Estimated by a model fitted to DFT

{"formula": "orthorhombic Pd3S(001)/rhombohedral CdCN2(01-12) stack", "xc": "estimated r2SCAN+rVV10", "remark": "this method failed a lab check: work of separation", "work of separation per unit area [J m-2]": 1.2}
{"formula": "hexagonal Ru(10-10)/tetragonal AuI(001) stack", "xc": "estimated r2SCAN+rVV10", "remark": "this method failed a lab check: work of separation", "work of separation per unit area [J m-2]": 1.26}
{"formula": "cubic HfB12(111)/orthorhombic W2C(010) stack", "xc": "estimated r2SCAN+rVV10", "work of separation per unit area [J m-2]": 5.47}
{"formula": "cubic HfN(100)/cubic LaRh2(111) stack", "xc": "estimated r2SCAN+rVV10", "work of separation per unit area [J m-2]": 2.37}
{"formula": "tetragonal NbTe4(100)/cubic BAs(100) stack", "xc": "estimated r2SCAN+rVV10", "remark": "this method failed a lab check: work of separation", "work of separation per unit area [J m-2]": 0.81}
{"formula": "tetragonal Mo3B2(110)/cubic Nb3Te(110) stack", "xc": "estimated r2SCAN+rVV10", "work of separation per unit area [J m-2]": 6.26}
{"formula": "CuZn(110)/ReB2(10−10) (rhenium diboride structure)", "xc": "estimated r2SCAN+rVV10", "remark": "this method has passed no lab check, and failed one on pairs that react", "interface separation energy [J m-2]": 3.82}
{"formula": "cubic YIr2(111)/cubic HoHg(111) stack", "xc": "estimated r2SCAN+rVV10", "work of separation per unit area [J m-2]": 3.95}
{"formula": "orthorhombic BaPd(010)/cubic BaMoO3(100) stack", "xc": "estimated r2SCAN+rVV10", "work of separation per unit area [J m-2]": 1.22}
{"formula": "hexagonal AuSn(10-11)/cubic Pt(111) stack", "xc": "estimated r2SCAN+rVV10", "work of separation per unit area [J m-2]": 2.94}
{"formula": "Pmc21 ScAlN2(110) [wurtzite (10-10)] on P21/c HfO2(10-1)", "xc": "estimated r2SCAN+rVV10", "work of separation per unit area [J m-2]": 2.6}
{"formula": "P4/nmm BaHCl(001) on I-42m Zr3GeO8(001)", "xc": "estimated r2SCAN+rVV10", "work of separation per unit area [J m-2]": 0.44}